ML estimates

Task: estimate the ML model of a dielectric-dependent hybrid + SOC result for LaxY1−xLuO3 (x = 0.5)/La0.5Bi0.5In0.5Lu0.5O3, (001) orientation, at the in-plane lattice constant of KNbO3 (remark: this method failed a lab check).
Answer: hole barrier from the first layer into the second -0.42 eV

Task: estimate the ML model of a dielectric-dependent hybrid + SOC result for β-Al0.5In0.25Ga1.25O3/β-AlxIn1−xGaO3 (x = 0.75), (001) orientation, at the in-plane lattice constant of β-Al0.5Ga1.5O3 (remark: this method failed a lab check).
Answer: hole barrier from the first layer into the second 0.10 eV

Task: estimate the ML model of a dielectric-dependent hybrid + SOC result for β-(AlxGa1−x)2O3 (x = 0.375)/β-(AlxIn1−x)2O3 (x = 0.75), (001) orientation, at the in-plane lattice constant of β-Al1.25Ga0.75O3 (remark: this method failed a lab check).
Answer: hole barrier from the first layer into the second 0.09 eV

Q: What does an ML model of a dielectric-dependent hybrid + SOC give for KNbO3/AgNb0.25Sb0.75O3 on BiAl0.25Sc0.75O3(001) (remark: this method failed a lab check)?
A: The hole barrier from the first layer into the second is -0.49 eV.

Q: What does an ML model of a dielectric-dependent hybrid + SOC give for β-AlGaO3/β-AlInxGa1−xO3 (x = 0.5), (−201) orientation, at the in-plane lattice constant of β-In0.25Ga1.75O3 (remark: this method failed a lab check)?
A: The hole barrier from the first layer into the second is -0.28 eV.

Task: estimate the ML model of a dielectric-dependent hybrid + SOC result for NaNbO3/Ca0.5Pb0.5Hf0.75Ti0.25O3, (001) orientation, at the in-plane lattice constant of LaSc0.25In0.75O3 (remark: this method failed a lab check).
Answer: hole barrier from the first layer into the second -0.70 eV

Task: estimate the ML model of a dielectric-dependent hybrid + SOC result for CaZrO3/BaZrO3, (001) orientation, at the in-plane lattice constant of PbSnO3 (remark: this method failed a lab check).
Answer: hole barrier from the first layer into the second -0.06 eV

Q: What does an ML model of a dielectric-dependent hybrid + SOC give for β-Ga2O3/β-Al1.25In0.5Ga0.25O3, (001) orientation, at the in-plane lattice constant of β-AlGaO3 (remark: this method failed a lab check)?
A: The hole barrier from the first layer into the second is 0.00 eV.

Q: What does an ML model of a dielectric-dependent hybrid + SOC give for SrxCa1−xTiO3 (x = 0.5)/NaTaO3, (001) orientation, at the in-plane lattice constant of PbSnO3 (remark: this method failed a lab check)?
A: The hole barrier from the first layer into the second is 0.30 eV.

Task: estimate the ML model of a dielectric-dependent hybrid + SOC result for KxAg1−xNbO3 (x = 0.5)/KTaO3, (001) orientation, at the in-plane lattice constant of AgTaO3 (remark: this method failed a lab check).
Answer: hole barrier from the first layer into the second 0.62 eV

Task: estimate the ML model of a dielectric-dependent hybrid + SOC result for LaScO3/PbZrxTi1−xO3 (x = 0.25), (001) orientation, at the in-plane lattice constant of SrTiO3 (remark: this method failed a lab check).
Answer: hole barrier from the first layer into the second -0.99 eV

Q: What does an ML model of a dielectric-dependent hybrid + SOC give for β-Al1.25In0.25Ga0.5O3/β-(AlxGa1−x)2O3 (x = 0.25), (001) orientation, at the in-plane lattice constant of β-Al0.75In0.25GaO3 (remark: this method failed a lab check)?
A: The hole barrier from the first layer into the second is -0.24 eV.

Q: What does an ML model of a dielectric-dependent hybrid + SOC give for β-(AlxGa1−x)2O3 (x = 0.75)/β-Ga2O3, (001) orientation, at the in-plane lattice constant of β-Al0.75In0.25GaO3 (remark: this method failed a lab check)?
A: The hole barrier from the first layer into the second is -0.26 eV.

Task: estimate the ML model of a dielectric-dependent hybrid + SOC result for LaGaO3/LaxBi1−xScO3 (x = 0.5), (001) orientation, at the in-plane lattice constant of BaTiO3 (remark: this method failed a lab check).
Answer: hole barrier from the first layer into the second -0.83 eV

Task: estimate the ML model of a dielectric-dependent hybrid + SOC result for β-Al1.5In0.25Ga0.25O3/β-Al0.25In0.25Ga1.5O3 on β-Al0.5Ga1.5O3(−201) (remark: this method failed a lab check).
Answer: hole barrier from the first layer into the second -0.31 eV

Q: What does an ML model of a dielectric-dependent hybrid + SOC give for β-Al0.25In0.25Ga1.5O3/β-Al1.5In0.25Ga0.25O3, (−201) orientation, at the in-plane lattice constant of β-Al1.25In0.5Ga0.25O3 (remark: this method failed a lab check)?
A: The hole barrier from the first layer into the second is 0.32 eV.

Task: estimate the ML model of a dielectric-dependent hybrid + SOC result for KTaxNb1−xO3 (x = 0.25)/NaTaO3, (001) orientation, at the in-plane lattice constant of KTaO3 (remark: this method failed a lab check).
Answer: hole barrier from the first layer into the second 0.15 eV

Q: What does an ML model of a dielectric-dependent hybrid + SOC give for NaSbO3/NaTa0.25Sb0.75O3 on CaTiO3(001) (remark: this method failed a lab check)?
A: The hole barrier from the first layer into the second is -0.12 eV.

Task: estimate the ML model of a dielectric-dependent hybrid + SOC result for PbTiO3/SrSnxTi1−xO3 (x = 0.25), (001) orientation, at the in-plane lattice constant of Ba0.5Pb0.5TiO3 (remark: this method failed a lab check).
Answer: hole barrier from the first layer into the second 1.11 eV

Task: estimate the ML model of a dielectric-dependent hybrid + SOC result for β-(InxGa1−x)2O3 (x = 0.25)/β-Ga2O3, (001) orientation, at the in-plane lattice constant of β-Al0.75Ga1.25O3 (remark: this method failed a lab check).
Answer: hole barrier from the first layer into the second 0.19 eV

Task: estimate the ML model of a dielectric-dependent hybrid + SOC result for BiGaO3/Ba0.5Ca0.5TiO3 on SrTiO3(001) (remark: this method failed a lab check).
Answer: hole barrier from the first layer into the second 0.77 eV

Q: What does an ML model of a dielectric-dependent hybrid + SOC give for NaTaO3/BaZrxTi1−xO3 (x = 0.5), (001) orientation, at the in-plane lattice constant of PbZr0.75Ti0.25O3 (remark: this method failed a lab check)?
A: The hole barrier from the first layer into the second is 0.08 eV.

Q: What does an ML model of a dielectric-dependent hybrid + SOC give for PbGeO3/BaZrxHf1−xO3 (x = 0.75), (001) orientation, at the in-plane lattice constant of NaSbO3 (remark: this method failed a lab check)?
A: The hole barrier from the first layer into the second is 0.98 eV.

Task: estimate the ML model of a dielectric-dependent hybrid + SOC result for β-In0.5Ga1.5O3/β-Al0.25In0.25Ga1.5O3 on β-Al0.25Ga1.75O3(001) (remark: this method failed a lab check).
Answer: hole barrier from the first layer into the second 0.11 eV

Q: What does an ML model of a dielectric-dependent hybrid + SOC give for PbHfO3/Ba0.5Pb0.5Sn0.5Ti0.5O3 on BiScO3(001) (remark: this method failed a lab check)?
A: The hole barrier from the first layer into the second is 0.55 eV.

Task: estimate the ML model of a dielectric-dependent hybrid + SOC result for K0.5Na0.5TaO3/Ba0.5Pb0.5TiO3 on PbSnO3(001) (remark: this method failed a lab check).
Answer: hole barrier from the first layer into the second -0.71 eV

Q: What does an ML model of a dielectric-dependent hybrid + SOC give for KTaxNb1−xO3 (x = 0.75)/Ca0.5Pb0.5Hf0.5Ti0.5O3, (001) orientation, at the in-plane lattice constant of LaInO3 (remark: this method failed a lab check)?
A: The hole barrier from the first layer into the second is -0.86 eV.

Q: What does an ML model of a dielectric-dependent hybrid + SOC give for CaxPb1−xSnO3 (x = 0.5)/SrZrxSn1−xO3 (x = 0.25), (001) orientation, at the in-plane lattice constant of Sr0.5Pb0.5Sn0.75Ti0.25O3 (remark: this method failed a lab check)?
A: The hole barrier from the first layer into the second is 1.27 eV.

Q: What does an ML model of a dielectric-dependent hybrid + SOC give for β-Al1.25In0.25Ga0.5O3/β-AlxIn1−xGaO3 (x = 0.75), (010) orientation, at the in-plane lattice constant of β-Al0.5In0.25Ga1.25O3 (remark: this method failed a lab check)?
A: The hole barrier from the first layer into the second is -0.16 eV.

Q: What does an ML model of a dielectric-dependent hybrid + SOC give for β-(InxGa1−x)2O3 (x = 0.125)/β-Al1.25In0.25Ga0.5O3, (010) orientation, at the in-plane lattice constant of β-Al1.25Ga0.75O3 (remark: this method failed a lab check)?
A: The hole barrier from the first layer into the second is 0.15 eV.

Task: estimate the ML model of a dielectric-dependent hybrid + SOC result for β-Al0.25In0.25Ga1.5O3/β-AlGaO3, (−201) orientation, at the in-plane lattice constant of β-Al0.5In0.25Ga1.25O3 (remark: this method failed a lab check).
Answer: hole barrier from the first layer into the second 0.27 eV

Q: What does an ML model of a dielectric-dependent hybrid + SOC give for LaInO3/LaYO3 on SrTiO3(001) (remark: this method failed a lab check)?
A: The hole barrier from the first layer into the second is 0.26 eV.